Estimated by a model fitted to DFT

At the ML-predicted r2SCAN+rVV10 level, Pd(111) on YPO4(100) (zircon structure) (remark: this method failed a lab check: a work of adhesion's change between two substrates) shows an interfacial work of separation of 0.8 J/m².
At the ML-predicted r2SCAN+rVV10 level, the face-centered cubic Pt(110)/orthorhombic SiSe2(100) interface (remark: this method failed a lab check: work of separation) shows an interfacial work of separation of 1.4 J/m².
At the ML-predicted r2SCAN+rVV10 level, Pnma TiB(001) on P63/mmc Hf(0001) shows an interfacial work of separation of 4.8 J/m².
According to ML-predicted r2SCAN+rVV10, the hexagonal Ta4AlC3(0001)/stannite-type Cu2CdGeTe4(103) interface (remark: this method failed a lab check: work of separation) has an interfacial work of separation of 2.8 J/m².
According to ML-predicted r2SCAN+rVV10, Fddd TiGe2(111) on F-43m NdPdBi(110) (remark: this method failed a lab check: work of separation) has an interfacial work of separation of 1.6 J/m².
According to ML-predicted r2SCAN+rVV10, Ti-terminated Ti2AlN(0001) (211 MAX type) covered by Cu(001) (remark: this method has passed no lab check, and failed one on pairs that react) has an interfacial work of separation of 4.6 J/m².
According to ML-predicted r2SCAN+rVV10, the hexagonal YCu5(0001)/SiO2(101) (I-42d) interface (remark: this method failed a lab check: work of separation) has an interfacial work of separation of 2.6 J/m².
According to ML-predicted r2SCAN+rVV10, the cubic Ca3SnO(100)/tetragonal PtS(101) interface has an interfacial work of separation of 1.6 J/m².
According to ML-predicted r2SCAN+rVV10, the hexagonal SrPd5(10-10)/cubic ScSe(100) interface has an interfacial work of separation of 2.8 J/m².
According to ML-predicted r2SCAN+rVV10, BeO(10−10) (wurtzite type) covered by Pt(111) (remark: this method failed a lab check: a work of adhesion's change between two substrates) has an interfacial work of separation of 0.8 J/m².
According to ML-predicted r2SCAN+rVV10, the body-centered cubic Mo(100)/orthorhombic Hf3AlN(001) interface has an interfacial work of separation of 4.7 J/m².
At the ML-predicted r2SCAN+rVV10 level, the cubic Ge(100)/cubic HgF2(110) interface shows an interfacial work of separation of 1.9 J/m².